Estimates for ideal, clean interfaces

Hf<sub>2</sub>Si(101) grown on Ti<sub>3</sub>InN(100) by surrogate r2SCAN+rVV10 → work of separation 3.4 J/m²
Pm-3m LaSn3(100) on I4/mmm SnF4(001) by surrogate r2SCAN+rVV10 (remark: this method failed a lab check: work of separation) → work of separation 2.8 J/m²
V(110)/PtSi(210) (MnP type) by surrogate r2SCAN+rVV10 (remark: this method has passed no lab check, and failed one on pairs that react) → work of separation 3.9 J/m²
Fm-3m Ni(110) on Imm2 Cu2GeTe3(010) by surrogate r2SCAN+rVV10 → work of separation 2.4 J/m²
Pm-3m KMgH3(110) on I4/mmm BaO2(001) by surrogate r2SCAN+rVV10 → work of separation 0.5 J/m²
ScB<sub>12</sub>(100) grown on Nb<sub>2</sub>GaC(0001) by surrogate r2SCAN+rVV10 → work of separation 4.8 J/m²
Ag<sub>2</sub>F(01-11) grown on Mo<sub>2</sub>C(111) by surrogate r2SCAN+rVV10 → work of separation 2.8 J/m²
Ti(10-10) grown on TiTe<sub>2</sub>(0001) by surrogate r2SCAN+rVV10 → work of separation 2.1 J/m²